Surrogate-model predictions

CaAg(001) (Cmcm) on a MgS(100) (Fm-3m) substrate by estimated r2SCAN+rVV10 (remark: this method failed a lab check: work of separation) => interface separation energy 0.77 J m⁻²
SmRh(100) (Pm-3m) on a NaF(100) (Fm-3m) substrate by estimated r2SCAN+rVV10 (remark: this method failed a lab check: work of separation) => interface separation energy 0.72 J m⁻²
P-6m2 MoP(10-10) on C2/m Sc2Si2O7(010) by estimated r2SCAN+rVV10 (remark: this method failed a lab check: work of separation) => interface separation energy 0.68 J m⁻²
CuAu(001) (P4/mmm) on a MoB2(10-14) (R-3m) substrate by estimated r2SCAN+rVV10 => interface separation energy 3.41 J m⁻²
Fddd TiSi2(001) on Fm-3m YH2(111) by estimated r2SCAN+rVV10 => interface separation energy 2.15 J m⁻²
Ir3Ge7(100) (Im-3m) on a NdSF(001) (P4/nmm) substrate by estimated r2SCAN+rVV10 (remark: this method failed a lab check: work of separation) => interface separation energy 0.97 J m⁻²
K2PdCl4(001) (P4/mmm) on a Cs2P3(001) (Fmmm) substrate by estimated r2SCAN+rVV10 => interface separation energy 0.66 J m⁻²
V3Si(110) (Pm-3n) on a Cr3C(010) (Pnma) substrate by estimated r2SCAN+rVV10 => interface separation energy 5.89 J m⁻²
HfSi(110) (Pnma) on a Ti3AlC(100) (Pm-3m) substrate by estimated r2SCAN+rVV10 => interface separation energy 3.12 J m⁻²
Ag2F(01-11) (P-3m1) on a Tc(10-11) (P6_3/mmc) substrate by estimated r2SCAN+rVV10 => interface separation energy 2.78 J m⁻²
P63/mcm Zr5Si3(10-10) on Ia-3 Sc2O3(110) by estimated r2SCAN+rVV10 (remark: this method failed a lab check: work of separation) => interface separation energy 1.93 J m⁻²
P21/c MoO2(10-1) on I-42d CuInTe2(110) by estimated r2SCAN+rVV10 (remark: this method failed a lab check: work of separation) => interface separation energy 0.5 J m⁻²
Ba2CaWO6(001) (I4/m) on a CsF(100) (Fm-3m) substrate by estimated r2SCAN+rVV10 => interface separation energy 1.33 J m⁻²
Nb2C(100) (Pnma) on a MgPd(110) (Pm-3m) substrate by estimated r2SCAN+rVV10 => interface separation energy 2.55 J m⁻²
Pnnm CrB4(100) on Pa-3 RuS2(100) by estimated r2SCAN+rVV10 (remark: this method failed a lab check: work of separation) => interface separation energy 3.24 J m⁻²
SrSn(111) (Cmcm) on a ZnGa2S4(100) (I-4) substrate by estimated r2SCAN+rVV10 (remark: this method failed a lab check: work of separation) => interface separation energy 1.03 J m⁻²